Machine-learned estimates follow: all values approximate what the named method would give, and none is a calculation or measurement. Some random noise has been added.

The segregation energy (best interface site versus semiconductor bulk, negative values favour pile-up) obtained with surrogate r2SCAN for an extra Sc atom between lattice sites at an interface site in the Pb (fcc)/Si(111) stack (remark: an idealized interface) is -2.2 eV.
If you need the binding energy (neutral pair relative to its separate neutral parts, positive if bound) for one F atom in an interstitial position with P occupying one Ge site as its nearest neighbour in SiGe, ordered as zinc blende (the real alloy is random), surrogate HSE06 gives about 2.1 eV.
For a defect pair in rutile SnO2 with the Y_Sn substitutional defect next to S on the O sublattice, the surrogate HSE06 pair binding energy (neutral charge states, negative if unbound) is -0.14 eV.
The surrogate r2SCAN result for the interfacial dopant segregation energy of Nb2Se on Si(001) with the Mg_Si substitutional defect at the interface (remark: an idealized interface) is -2.7 eV.
In the surrogate r2SCAN+rVV10 description of the Na(110)/TaN-ended TaN(0001) (ε-TaN structure) boundary decorated with 8.6e14 Mg atoms per square centimetre (remark: this method has passed no lab check, and failed one on pairs that react), the interfacial work of separation (both surfaces relaxed, impurity retained by the one that binds it more strongly) is 1.3 J/m2.
For a system consisting of Hf at an interstitial site at the interface of amorphous Ho0.7Si0.3O1.41N0.16 on Ge(001) (remark: an idealized interface; a learned potential made the glass), the surrogate r2SCAN interfacial segregation energy is -8.2 eV.
Turning to the nearest-neighbour pair of the Ta_i defect and Al at a site normally held by Ge in germanium, the surrogate HSE06 pair stabilization energy (energy saved by combining two neutral defects into a neutral complex) amounts to 1.50 eV.
For one Mn atom in place of a host Al atom adjacent to interstitial Cr in θ-Al2O3, the neutral complex binding energy expected from surrogate HSE06 is 3.60 eV.
Estimated bulk-to-interface segregation energy for Te on a host lattice site at the buried interface of Ti-covered Si(001) (remark: an idealized interface) (surrogate r2SCAN): about -1.92 eV.
We consider the dopant-decorated vacancy PSV in germanium, for which the surrogate HSE06 total binding energy (fully separated minus clustered, neutral charge states throughout) is about 3.4 eV.
Question: For YSi(111) (CrB structure) coated with Cr(110), with 9.0 atoms of Cl per square nanometre at the boundary (remark: this method has passed no lab check, and failed one on pairs that react), what is the interfacial work of separation in surrogate r2SCAN+rVV10? Answer: 0.5 J/m2.
System: S on the O sublattice and the In monovacancy in adjacent positions in the InGaZnO4 lattice; functional: surrogate HSE06; pair stabilization energy (energy saved by combining two neutral defects into a neutral complex): about 2.8 eV.
The surrogate HSE06 data give the binding energy for a pair of adjacent defects in SiGe, ordered as zinc blende (the real alloy is random) comprising substitutional Ni on the Ge site and an interstitial Hf atom (remark: all defects neutral) as 2.33 eV.
This section concerns Si at a site normally held by O directly beside the Te_O substitutional defect in monoclinic ZrO2, whose binding energy (energy released when two neutral defects form a neutral pair) in surrogate HSE06 is 0.3 eV.
As for the Sc_Be substitutional defect paired with a single Bi atom replacing O at nearest-neighbour distance in BeO, the complex binding energy (sum of the two neutral formation energies minus that of the neutral pair) with surrogate HSE06 comes out at 3.6 eV.
